Neural-network predictions for materials that may not exist

## amorphous Al65Si22Ti13 oxide
ML-DFT-r2SCAN results
remark: a learned potential made the glass
estimated gap with tail states: 3.17 eV